NiAl (110)–PtS2 monolayer interface | ML-r²SCAN+rVV10 with HSE06 band edges (remark: this method failed a lab check) | ΦBn 1.22 eV
HfSiS–antimonene monolayer interface | ML-r²SCAN+rVV10 with HSE06 band edges (remark: this method failed a lab check) | ΦBn 1.22 eV